Note: every value here is a machine-learned estimate of the named method's result; none was calculated or measured. Some random noise has been added.

System: the vacancy–ruthenium complex (V(Si)–Ru(i)) in Si-I; functional: ML-estimated HSE06; binding energy (positive if they attract) (between neutral defects): 3.7 eV.
Here the E_bind (isolated defects minus complex) for neutral pair from neutral constituents for Be on Si's site next to Sc on Si's site in diamond cubic Si (Fd-3m) is given by ML-estimated HSE06 as 1.76 eV.
The ML-estimated HSE06 result for the pair binding energy (neutral defects, positive = bound) of a substitutional Au atom complexed with the Ru interstitial in diamond cubic Si (Fd-3m) is 1.8 eV.
Q: What is the ML-estimated HSE06 binding energy (neutral defects, energy cost of separating the pair) for Co at an interstitial site next to a P substitutional (Co_i–P_Ge) in diamond-cubic Ge (Fd-3m, #227)? A: 1.3 eV.
Entry for an interstitial niobium atom adjacent to an interstitial titanium atom in diamond-cubic Ge (Fd-3m): ML-estimated HSE06 pairing energy (positive means attraction) for neutral pair from neutral constituents = 1.4 eV.
The incremental binding energy (separate cluster and interstitial minus the combined complex, all neutral) that ML-estimated HSE06 assigns to Pd at an interstitial site bound to a vacancy decorated with one P on adjacent substitutional sites in silicon is 4.38 eV.
Note on the defect in diamond-cubic Ge (Fd-3m) made by adding a single Nb interstitial to a monovacancy with two As substituted in its first shell: interstitial detachment energy (cost of moving the added interstitial far from the cluster, all species neutral) with ML-estimated HSE06 is about 2.74 eV.
ML-estimated HSE06 predicts the complex binding energy for neutral defects (energy released on pairing) for a nearest-neighbor Mg_Si–Zr_Ge pair in zinc-blende SiGe (long-range-ordered alloy) to be about 1.70 eV.
Property: binding energy E_b (energy released on pairing) for neutral defects; system: the In–Zr complex (In_Ge–Zr_i) in diamond-cubic germanium (Fd-3m, #227); ML-estimated HSE06 value: 1.6 eV.
Within the ML-estimated HSE06 approximation, the E_bind (energy released on pairing) for neutral defects for W on Si's site next to interstitial Ru in diamond cubic Si (Fd-3m) takes the value 1.72 eV.
ML-estimated HSE06 | a vacancy decorated with two Sn on adjacent substitutional sites in diamond cubic silicon (remark: all defects neutral) | total vacancy-dopant binding energy | 1.8 eV
Based on ML-estimated HSE06, the E_bind (neutral pair from neutral constituents, positive if bound) for Li_i-Co_Si in zincblende Si0.5Ge0.5 (long-range-ordered alloy) is estimated at 1.55 eV.
The entry for the Cu_i defect held at the vacancy-dopant cluster Bi3V in diamond-cubic Ge (Fd-3m, no. 227) records the ML-estimated HSE06 interstitial binding energy (relative to the existing neutral cluster and a distant neutral interstitial, positive if bound) as 1.8 eV.
